Estimates, from a fitted model

Columns: ML-estimated fundamental gap [eV]; ML-estimated optical dielectric constant
Ge0.9Sn0.1O is 2.49 5.8
BaAgF₃ (space group Pm3̄m, #221) is 4.38 2.43
K₃MoHO₄ is 3.18 2.81
Mn₂Ca₂S₂WO₅ is 2.06 4.80
VAg₀.₂Cu₂.₈S₄ (space group P4̄3m, #215) is 1.38 6.4
CeCd₂.₉₂Mg₀.₀₈P₃ is 0.79 12.7
K₇LiMg₃Sn₃Te₁₃ is 1.26 5.8
Ta₂MoO₆ (space group P4₂/mnm, #136) is 0.73 7.5